Learned estimates of DFT results for known or invented materials (not simulated directly).

Calculations on Ba18V9O36F11 (space group P63/m) with ML-r2SCAN meta-GGA yield an average electron effective mass of 30 m_0. With ML-r2SCAN+rVV10, we obtain for monoclinic sodium bromate (space group P2_1) an average electron effective mass of 2.6 m_0. Calculations on Rb2Zn3O4 (space group C2/c) with ML-r2SCAN meta-GGA yield an average electron effective mass of 0.3 m_0. Calculations on trigonal ordered Na0.5Cs0.5SnSb (space group P3m1) with ML-r2SCAN+rVV10 yield an average electron effective mass of 0.24 m_0. With ML-r2SCAN meta-GGA, we obtain for CaNb2O6 (space group P-31m) an average electron effective mass of 4 m_0. With ML-r2SCAN meta-GGA, we obtain for orthorhombic GaTa3N6 (space group Pna2_1) an average electron effective mass of 0.9 m_0. Calculations on rhombohedral Rb4MnF6 (space group R-3c) with ML-r2SCAN+U yield an average electron effective mass of 0.5 m_0. With ML-r2SCAN meta-GGA, we obtain for monoclinic NbBi3O9 (space group Cc) an average electron effective mass of 1.2 m_0. Calculations on AgScSnSe3 (space group Pnma) with ML-r2SCAN meta-GGA yield an average electron effective mass of 0.8 m_0. Calculations on monoclinic Ag2TiTe3O12 (space group C2/m) with ML-r2SCAN meta-GGA yield an average electron effective mass of 0.5 m_0. Calculations on orthorhombic Ca2BN2H (space group Pnma) with ML-r2SCAN meta-GGA yield an average electron effective mass of 1.2 m_0. Calculations on B2TeH14C18 (space group P-1) with ML-r2SCAN+rVV10 yield an average electron effective mass of 4 m_0. With ML-HSE06 with spin–orbit coupling, we obtain for hexagonal CaCuAs (space group P6_3/mmc) an average electron effective mass of 0.6 m_0. Calculations on NaCaTa2O6F (space group Imma) with ML-r2SCAN meta-GGA yield an average electron effective mass of 0.7 m_0. Calculations on triclinic Cu(VO)2(SbO4)2 (space group P1) with ML-r2SCAN+U yield an average electron effective mass of 5 m_0. With ML-r2SCAN+rVV10, we obtain for monoclinic C16H16ClPO5 (space group P2_1) an average electron effective mass of 9 m_0. With ML-r2SCAN+rVV10, we obtain for triclinic C12H14FeN2O2S2 (space group P-1) an average electron effective mass of 8 m_0. Calculations on Y14VCo9Ru7O47 (space group P2) with ML-r2SCAN+U yield an average electron effective mass of 9 m_0. With ML-r2SCAN meta-GGA, we obtain for trigonal LiDy(SO4)2 (space group P-3) an average electron effective mass of 2.6 m_0. Calculations on Sr3CaCl8 (space group Fddd) with ML-r2SCAN+rVV10 yield an average electron effective mass of 0.7 m_0. With ML-r2SCAN meta-GGA, we obtain for rhombohedral Mg3Al4C4S (space group R-3m) an average electron effective mass of 0.4 m_0. Calculations on rhombohedral CeTiSnPbO8 (space group R-3m) with ML-r2SCAN meta-GGA yield an average electron effective mass of 8 m_0. Calculations on trigonal Mo2XeF14 (space group P-3m1) with ML-r2SCAN+rVV10 yield an average electron effective mass of 24 m_0. With ML-r2SCAN+rVV10, we obtain for Ag2H3C2O12F3 (space group C2/c) an average electron effective mass of 6 m_0.